Machine-learning estimates for possibly hypothetical materials

Within ML-r²SCAN, Zr2FeAl3 in P6_3/mmc, #194 is found to have a mean interband ε2 from 800 to 2500 nm of 37.3.
Within ML-r²SCAN, V3Sc in Pnma, #62 is found to have a mean interband ε2 from 800 to 2500 nm of 44.7.
Within ML-r²SCAN, Ba2Ag2In in C2/m, #12 is found to have a mean interband ε2 from 800 to 2500 nm of 33.6.
Within ML-r2SCAN+rVV10, Ac5SiBi4 in I4/m, #87 is found to have a mean interband ε2 from 800 to 2500 nm of 10.1.
Within ML-r²SCAN, Zr2Ru3Ag2 in C2/m, #12 is found to have a mean interband ε2 from 800 to 2500 nm of 40.5.
Within ML-r²SCAN, Tb2Pd2Sn in P4/mbm, #127 is found to have a mean interband ε2 from 800 to 2500 nm of 33.9.
TaAl2Ir3 in P4/mmm was studied in ML-r²SCAN, where its mean interband ε2 from 800 to 2500 nm equals 11.2.
SrAgZn2 in Cmcm, #63 was studied in ML-r²SCAN, where its mean interband ε2 from 800 to 2500 nm equals 37.2.
In2AuO5 in P4/ncc, #130 was studied in ML-r²SCAN, where its mean interband ε2 from 800 to 2500 nm equals 2.3.
La2Ni6AlAs in C2/m, #12 was studied in ML-r²SCAN, where its mean interband ε2 from 800 to 2500 nm equals 43.8.
Within ML-r²SCAN, Mn6Al9Pd4 in R3m, #160 is found to have a mean interband ε2 from 800 to 2500 nm of 37.0.
PaMgSn in I4/mmm, #139 was studied in ML-r²SCAN, where its mean interband ε2 from 800 to 2500 nm equals 26.6.